# Machine-learning estimates (not first-principles results)

glassy Ge$_{25.9}$Mg$_{11.1}$O$_{63}$ by ML-r2SCAN (remark: a learned potential made the glass) → ε$_s$ 8
glassy Zr$_{14.5}$Al$_{12}$Hf$_{8.8}$O$_{64.7}$ by ML-r2SCAN (remark: a learned potential made the glass) → ε$_s$ 18
amorphous Si80Nb20 oxynitride with 76% N by ML-r2SCAN (remark: a learned potential made the glass) → ε$_s$ 11
glassy Ta$_{15.1}$Zr$_{10.2}$Hf$_{5.5}$O$_{69.2}$ by ML-r2SCAN (remark: a learned potential made the glass) → ε$_s$ 20